Estimated by a model fitted to DFT

Within surrogate HSE06, Hf on O's site next to Lu on Hf's site in HfO2 (Pca21) is found to have an E_bind (Hf_O (q = +1) + Lu_Hf (q = -1) → (Hf_O–Lu_Hf) (q = 0), energy cost of separating the pair) of 0.6 eV.

The nickel-phosphorus pair (Ni_i–P_C) in beta-silicon carbide was studied in surrogate HSE06 (remark: shallow levels aren't counted), where its (+1/+2) double donor level above the valence band equals 0.39 eV.

The lanthanum-carbon pair (La_Ga–C_N) in gallium nitride (GaN) was studied in ML-estimated HSE06, where its E_bind (C_N (q = +3) + La_Ga (q = +1) + h⁺ → (C_N–La_Ga) (q = +5), energy cost of separating the pair) equals 1.63 eV.

A defect pair of interstitial vanadium and a silicon-for-aluminum substitution in aluminum nitride (AlN) was studied in ML-predicted HSE06 (remark: shallow levels aren't counted), where its (0/+1) donor level above the valence band equals 4.48 eV.